Machine-learning estimates for real and hypothetical materials.

Q: What does ML-r²SCAN+rVV10 give for ZnBe2N2 in R3m?
A: The mean lattice thermal conductivity with one isotope of each element at 300 K by the Boltzmann equation in r2SCAN is 19.4 W/(m K).

Q: What does ML-r²SCAN give for Zn4Te3S in I-42m?
A: The mean lattice thermal conductivity with one isotope of each element at 300 K by the Boltzmann equation in r2SCAN is 11.2 W/(m K).

Q: What does ML-r²SCAN+rVV10 give for Na3Be2ZnP3 in C2/m?
A: The mean lattice thermal conductivity with one isotope of each element at 300 K by the Boltzmann equation in r2SCAN is 3.5 W/(m K).

Task: estimate the ML-r²SCAN+rVV10 result for ordered Cd0.5Zn0.5Se in Pmn2_1 (evaluated at temperature T = 300 K).
Answer: isotopically pure lattice thermal conductivity 5.1 W/(m K)

Q: What does ML-r²SCAN give for Na2CuAs in Cmcm?
A: The mean lattice thermal conductivity with one isotope of each element at 300 K by the Boltzmann equation in r2SCAN is 2.05 W/(m K).

Q: What does ML-r²SCAN give for K2SiO2(NH2)2 in P-1?
A: The mean lattice thermal conductivity with one isotope of each element at 300 K by the Boltzmann equation in r2SCAN is 1.59 W/(m K).

Task: estimate the ML-r²SCAN result for NaAg2Au3F18 in P312 (evaluated at temperature T = 300 K).
Answer: isotopically pure lattice thermal conductivity 0.96 W/(m K)

Q: What does ML-r²SCAN+rVV10 give for Ba3Li3Ga11Ag2S22 in Cc?
A: The mean lattice thermal conductivity with one isotope of each element at 300 K by the Boltzmann equation in r2SCAN is 0.69 W/(m K).

Task: estimate the ML-r²SCAN+rVV10 result for MgIn2P2 in P41212 (temperature: 300).
Answer: mean lattice thermal conductivity with one isotope of each element at 300 K by the Boltzmann equation in r2SCAN 2.84 W/(m K)

Task: estimate the ML-r²SCAN result for Na2CrO4 in Fddd (at 300 K).
Answer: isotopically pure lattice thermal conductivity 1.60 W/(m K)

Task: estimate the ML-r²SCAN+rVV10 result for BaHfSeS2 in P6_3cm (evaluated at temperature T = 300 K).
Answer: isotopically pure lattice thermal conductivity 1.57 W/(m K)

Q: What does ML-r²SCAN+rVV10 give for MgCd2S3 in I-4m2 (temperature: 300)?
A: The mean lattice thermal conductivity with one isotope of each element at 300 K by the Boltzmann equation in r2SCAN is 8.0 W/(m K).